{"compound": "Y4FeGa", "space_group": "P-1, no. 2", "method": "ML-r²SCAN, quasi-harmonic to first order", "mean linear thermal expansion at 300 K by r2SCAN [10⁻⁶/K]": 11.3}